Machine-learning estimates, not calculations

According to ML-predicted r2SCAN+rVV10, orthorhombic NiSi(011)/cubic ZrRu(111) has an interface separation energy of 4.67 J m-2.

According to ML-predicted r2SCAN+rVV10, cubic Pd(111)/orthorhombic Ag2BaSnS4(010) (remark: this method failed a lab check: work of separation) has an interface separation energy of 1.71 J m-2.

According to ML-predicted r2SCAN+rVV10, Fm-3m LuS(100) on Pnnm OsAs2(010) (remark: this method failed a lab check: work of separation) has an interface separation energy of 1.99 J m-2.

According to ML-predicted r2SCAN+rVV10, tetragonal NbAs(101)/rhombohedral NaYS2(0001) (remark: this method failed a lab check: work of separation) has an interface separation energy of 0.32 J m-2.

At the ML-predicted r2SCAN+rVV10 level, cubic ErAuSn(110)/orthorhombic BaMgF4(010) shows an interface separation energy of 0.81 J m-2.

According to ML-predicted r2SCAN+rVV10, tetragonal ZnGa2Te4(100)/orthorhombic Ba3P4(110) has an interface separation energy of 0.83 J m-2.

At the ML-predicted r2SCAN+rVV10 level, cubic YB6(110)/cubic GaAs(110) (remark: this method failed a lab check: work of separation) shows an interface separation energy of 1.6 J m-2.

At the ML-predicted r2SCAN+rVV10 level, the interface between Li(110) and Mo2C(110) (remark: this method has passed no lab check, and failed one on pairs that react) shows a work of interfacial separation per unit area of 2.45 J m-2.

According to ML-predicted r2SCAN+rVV10, the interface between Ni(001) and V2C(110) (remark: this method has passed no lab check, and failed one on pairs that react) has a work of interfacial separation per unit area of 4.58 J m-2.

According to ML-predicted r2SCAN+rVV10, hexagonal Hf(10-11)/tetragonal PbBrF(001) (remark: this method failed a lab check: work of separation) has an interface separation energy of 1.55 J m-2.

According to ML-predicted r2SCAN+rVV10, P21/m HfTe3(001) on P213 PtAl(100) has an interface separation energy of 0.91 J m-2.

According to ML-predicted r2SCAN+rVV10, orthorhombic ScSi(111)/tetragonal CuGaSe2(103) (remark: this method failed a lab check: work of separation) has an interface separation energy of 1.6 J m-2.